Estimates for ideal, clean interfaces

ML-predicted r2SCAN+rVV10 run on Os(0001) coating on baddeleyite-structured ZrO₂(001) (remark: this method failed a lab check: a work of adhesion's change between two substrates) finished: work of separation = 1.66 J/m²
ML-predicted r2SCAN+rVV10 run on Pnnm PtGe₂(110) on a Pnma TiSi(110) substrate finished: work of separation = 2.11 J/m²
ML-predicted r2SCAN+rVV10 run on Pm3̄m Ni₃Si(100) on an I222 Ag₂BaSnS₄(001) substrate (remark: this method failed a lab check: work of separation) finished: work of separation = 2.66 J/m²
ML-predicted r2SCAN+rVV10 run on R3̄m RbSmS₂(101̄1) on a Fm3̄m Xe(111) substrate finished: work of separation = 0.13 J/m²
ML-predicted r2SCAN+rVV10 run on I4/mcm Ta2B(101) on P-3m1 Co2AlSi2(01-11) finished: work of separation = 4.01 J/m²
ML-predicted r2SCAN+rVV10 run on Pm3̄m AuZn(100) on an I4̄2d CuGaSe₂(110) substrate (remark: this method failed a lab check: work of separation) finished: work of separation = 1.23 J/m²
ML-predicted r2SCAN+rVV10 run on P6₃/mmc TaS₂(0001) on a Pmmn RuB₂(001) substrate finished: work of separation = 2.02 J/m²
ML-predicted r2SCAN+rVV10 run on P6̄m2 WN(101̄0) on a Fm3̄m Pd(111) substrate finished: work of separation = 2.05 J/m²
ML-predicted r2SCAN+rVV10 run on P6₃/mmc C(0001) on a Fm3̄m Ni(100) substrate finished: work of separation = 0.88 J/m²
ML-predicted r2SCAN+rVV10 run on Cmcm ZrSi₂(010) on a F4̄3m ScAuSn(110) substrate (remark: this method failed a lab check: work of separation) finished: work of separation = 2.44 J/m²
ML-predicted r2SCAN+rVV10 run on Ca(001) coating on Sr-terminated SrHfO₃(101) (remark: this method failed a lab check: a work of adhesion's change between two substrates) finished: work of separation = 0.66 J/m²
ML-predicted r2SCAN+rVV10 run on P3₁21 BeF₂(101̄0) on a Pm3̄m Ca₃PN(110) substrate finished: work of separation = 0.93 J/m²
ML-predicted r2SCAN+rVV10 run on R-3m Pt3Te4(0001) on R-3m Th3N4(0001) (remark: this method failed a lab check: work of separation) finished: work of separation = 0.78 J/m²
ML-predicted r2SCAN+rVV10 run on I4₁/amd YSi₂(101) on a Fm3̄m Ir(100) substrate finished: work of separation = 4.88 J/m²
ML-predicted r2SCAN+rVV10 run on Pm3̄n W(111) on an I4₁/amd YVO₄(100) substrate (remark: this method failed a lab check: work of separation) finished: work of separation = 2.1 J/m²
ML-predicted r2SCAN+rVV10 run on Pm-3m Po(100) on R-3m RbPrSe2(10-11) (remark: this method failed a lab check: work of separation) finished: work of separation = 0.34 J/m²
ML-predicted r2SCAN+rVV10 run on Fm-3m Rb2SnCl6(100) on I-42m Ag2BaGeS4(001) finished: work of separation = 0.26 J/m²
ML-predicted r2SCAN+rVV10 run on P6₃/mmc Ti(0001) on a Pm3̄m ScAl₃(111) substrate finished: work of separation = 3.8 J/m²
ML-predicted r2SCAN+rVV10 run on Fdd2 Ag₂O₃(010) on an I4/mmm BaO₂(001) substrate finished: work of separation = 1.25 J/m²
ML-predicted r2SCAN+rVV10 run on I4/mcm RbN3(101) on Cmcm InI(001) finished: work of separation = 0.38 J/m²
ML-predicted r2SCAN+rVV10 run on P6̄m2 LiPd(0001) on a P2/c GdTaO₄(001) substrate (remark: this method failed a lab check: work of separation) finished: work of separation = 1.91 J/m²
ML-predicted r2SCAN+rVV10 run on P63/mmc Cr2AlC(10-10) on Pm-3m BaNbO3(110) finished: work of separation = 1.53 J/m²
ML-predicted r2SCAN+rVV10 run on Fdd2 PdF4(100) on Fddd RuAl2(001) finished: work of separation = 5.42 J/m²
ML-predicted r2SCAN+rVV10 run on P6₃/mmc PtSb(101̄1) on an Im3̄m Nb(110) substrate finished: work of separation = 3.34 J/m²